Estimates for ideal, clean interfaces

R-3m MgAl2Se4(0001)/F-43m YNiBi(110) stack by ML-estimated r2SCAN+rVV10 → work of separation (WoS) 0.37 J/m²
P63/mmc V2GaC(0001) on Pnma SnSe(100) by ML-estimated r2SCAN+rVV10 (remark: this method failed a lab check: work of separation) → work of separation (WoS) 2.56 J/m²
R-3m Bi2Te3(0001)/P63/mmc K3As(0001) stack by ML-estimated r2SCAN+rVV10 → work of separation (WoS) 0.44 J/m²
C2/c GdNbO4(110)/Pmn21 Cu2HgSiS4(010) stack by ML-estimated r2SCAN+rVV10 → work of separation (WoS) 0.58 J/m²
Im-3m Ta(110)/I4/mcm Zr2Ni(211) stack by ML-estimated r2SCAN+rVV10 → work of separation (WoS) 4.21 J/m²
P-3m1 SiTe2(01-11)/Pm-3m BaSnO3(100) stack by ML-estimated r2SCAN+rVV10 (remark: this method failed a lab check: work of separation) → work of separation (WoS) 0.46 J/m²
P-6m2 WN(10-12)/F-43m AlAs(110) stack by ML-estimated r2SCAN+rVV10 (remark: this method failed a lab check: work of separation) → work of separation (WoS) 2.46 J/m²
I4/mmm WSi2(101)/P-3m1 Ta2C(10-10) stack by ML-estimated r2SCAN+rVV10 → work of separation (WoS) 4.83 J/m²
P6/mmm LaGa2(0001)/Fd-3m ScNi2(111) stack by ML-estimated r2SCAN+rVV10 → work of separation (WoS) 3.4 J/m²
Cmcm TiSi2(010)/Cmme Pb2OClF(010) stack by ML-estimated r2SCAN+rVV10 (remark: this method failed a lab check: work of separation) → work of separation (WoS) 0.61 J/m²
CuAu(101) on WB(112) (α-MoB structure) by ML-estimated r2SCAN+rVV10 (remark: this method has passed no lab check, and failed one on pairs that react) → interfacial cleavage energy 3 J/m²
Pm-3n Nb3Sn(111)/Pm-3m VRh3(100) stack by ML-estimated r2SCAN+rVV10 → work of separation (WoS) 4.49 J/m²
Cmc21 Bi2GeO5(100)/P4/nmm WO3(001) stack by ML-estimated r2SCAN+rVV10 → work of separation (WoS) 1.02 J/m²
Cmcm HfGe2(010)/P42/mnm MgF2(100) stack by ML-estimated r2SCAN+rVV10 (remark: this method failed a lab check: work of separation) → work of separation (WoS) 0.79 J/m²
Pm-3m BaNbO3(100) on I-42d MgGeAs2(100) by ML-estimated r2SCAN+rVV10 (remark: this method failed a lab check: work of separation) → work of separation (WoS) 1.65 J/m²
I41/amd Mo2N(100) on Pbca ZnSb(010) by ML-estimated r2SCAN+rVV10 (remark: this method failed a lab check: work of separation) → work of separation (WoS) 1.83 J/m²
Fm-3m Pt(111)/P42/mnm CrO2(110) stack by ML-estimated r2SCAN+rVV10 → work of separation (WoS) 1.55 J/m²
F-43m CdS(100)/P-3m1 TiS2(0001) stack by ML-estimated r2SCAN+rVV10 → work of separation (WoS) 0.33 J/m²
I4/mmm SnF4(001)/Pa-3 MgSe2(100) stack by ML-estimated r2SCAN+rVV10 → work of separation (WoS) 0.26 J/m²
R-3m KPrS2(10-14)/P21/m HfS3(001) stack by ML-estimated r2SCAN+rVV10 → work of separation (WoS) 0.34 J/m²
P63/mmc Zn(0001)/P42/mnm CrO2(110) stack by ML-estimated r2SCAN+rVV10 → work of separation (WoS) 1.39 J/m²
P63/mmc Ti(0001)/P4/nmm SnO(001) stack by ML-estimated r2SCAN+rVV10 (remark: this method failed a lab check: work of separation) → work of separation (WoS) 1.47 J/m²
Fdd2 PdF4(110)/Fd-3m Co3O4(111) stack by ML-estimated r2SCAN+rVV10 → work of separation (WoS) 1.89 J/m²
I-42d CuInSe2(110) on F-43m TiCoSb(110) by ML-estimated r2SCAN+rVV10 → work of separation (WoS) 2.03 J/m²